Machine-learning estimates, not calculations

Formula  Theory  Remark  W_sep [J/m2]
LaZn(110) covered by Nb4AlC3(0001)  estimated r²SCAN+rVV10  -  2.87
sodium bifluoride (11-20) covered by IrGe(011)  estimated r²SCAN+rVV10  this method failed a lab check: work of separation  0.63
Pt3Sn(111)/molybdenum disilicide (101) stack  estimated r²SCAN+rVV10  this method has passed no lab check, and failed one on pairs that react  3.34
lead telluride (110) covered by niobium(100)  estimated r²SCAN+rVV10  this method failed a lab check: work of separation  2.08
RbYS2(10-14) covered by CaMg2As2(10-11)  estimated r²SCAN+rVV10  -  0.69
tetragonal yttrium disilicide (001) covered by PtCoO2(11-20)  estimated r²SCAN+rVV10  -  3
Y3TaO7(110) covered by Sb2Te(0001)  estimated r²SCAN+rVV10  this method failed a lab check: work of separation  0.39
P4/mmm CoPt(100) on P63mc AlN(10-10)  estimated r²SCAN+rVV10  this method failed a lab check: work of separation  2.14
scandium dodecaboride (111) covered by HoHg(110)  estimated r²SCAN+rVV10  -  3.48
CoSn(0001) covered by lithium(100)  estimated r²SCAN+rVV10  -  1.99
nickel subsulfide (21-31) covered by TiRe(110)  estimated r²SCAN+rVV10  -  3.34
strontium disulfide (001) covered by ZrW2(100)  estimated r²SCAN+rVV10  this method failed a lab check: work of separation  3.26
titanium(10-11) covered by nickel antimonide (10-10)  estimated r²SCAN+rVV10  -  3.2
Pm-3m Fe4N(111) on P63mc ZnO(10-10)  estimated r²SCAN+rVV10  this method failed a lab check: work of separation  2.11
P63/mmc Co(10-10) on Pnma Nb2C(100)  estimated r²SCAN+rVV10  -  3.49
molybdenum(110) covered by hexagonal niobium nitride (10-10)  estimated r²SCAN+rVV10  -  3.81
Cmcm YGe(111) on P-6m2 MoC(11-20)  estimated r²SCAN+rVV10  -  2.97
I41/amd Sn(101) on P63/m Si3N4(11-20)  estimated r²SCAN+rVV10  this method failed a lab check: work of separation  2.05
Cmcm HfGe2(010) on Pnma GeSe(001)  estimated r²SCAN+rVV10  this method failed a lab check: work of separation  1.46
CaNb2O4(011) covered by AlInP2(112) [zincblende (110)]  estimated r²SCAN+rVV10  -  1.42
sodium oxide (111) covered by copper(II) sulfide (0001)  estimated r²SCAN+rVV10  this method failed a lab check: work of separation  0.95
tungsten diphosphide (111) covered by platinum(100)  estimated r²SCAN+rVV10  -  3.86
copper indium diselenide (103) covered by NbPd3(101)  estimated r²SCAN+rVV10  this method failed a lab check: work of separation  2.68
titanium digermanide (111) covered by discandium carbide (01-11)  estimated r²SCAN+rVV10  -  2.44
P63/mmc Ru(10-11) on Pnma Co2Si(100)  estimated r²SCAN+rVV10  -  4.96
cesium tellurium bromide (111) covered by pentatitanium trisilicide (0001)  estimated r²SCAN+rVV10  this method failed a lab check: work of separation  1.47
Ag2BaGeS4(001) covered by beryllium silicon nitride (010)  estimated r²SCAN+rVV10  -  1.07
I4/mmm In(101) on R-3m Pt3Te4(0001)  estimated r²SCAN+rVV10  -  0.67
CoSn(20-21) covered by tantalum diboride (0001)  estimated r²SCAN+rVV10  -  4.04
cesium lead fluoride (110) covered by NbIr3(100)  estimated r²SCAN+rVV10  this method failed a lab check: work of separation  1.28
YPt2(110) covered by ruthenium dioxide (100)  estimated r²SCAN+rVV10  -  3.09
Ta3AlC2(0001) covered by Ti5Al2C3(0001)  estimated r²SCAN+rVV10  -  5.28